| Crystal | Space group | Case | Method | Remark | VBM depth below vacuum [eV] |
|---|---|---|---|---|---|
| (100) beryllium diphosphide surface | No. 14 | from the bulk band edges | ML-hybrid DFT (HSE06) | - | 5.24 |
| (101) Cr2Hf3O15PbSr surface | No. 137 | from the bulk band edges | ML-hybrid DFT (HSE06) | - | 7.87 |
| yttrium praseodymium oxide YPrO3 | No. 62 | (001) facet, from the bulk band edges | ML-DFT (r2SCAN) | 4f levels left out | 5.44 |
| (100) ordered In0.75Ga0.25As surface | No. 215 | from the bulk band edges | ML-hybrid DFT (HSE06) | - | 4.88 |
| (10-11) gadolinium orthoaluminate surface | No. 194 | from the bulk band edges | ML-hybrid DFT (HSE06) | - | 5.81 |
| (001) silver diphosphide surface | No. 14 | from the bulk band edges | ML-DFT (r2SCAN) | - | 4.82 |
| (100) F5MnSb surface | No. 57 | from the bulk band edges | ML-DFT (r2SCAN) | - | 6.84 |
| (100) AsN3Zn2 surface | No. 36 | from the bulk band edges | ML-hybrid DFT (HSE06) | - | 6.31 |
| Al2Zr2O7 | P21/c | (100) surface, from the bulk band edges | ML-hybrid DFT (HSE06) | - | 8.76 |
| ScTaO4 | I41/a | (101) surface, from the bulk band edges | ML-hybrid DFT (HSE06) | - | 7.17 |
| (110) silver gallium ditelluride surface | No. 122 | from the bulk band edges | ML-hybrid DFT (HSE06) | - | 5.37 |
| (001) RbS4SiTm surface | No. 19 | from the bulk band edges | ML-r2SCAN+rVV10 | 4f levels left out | 4.01 |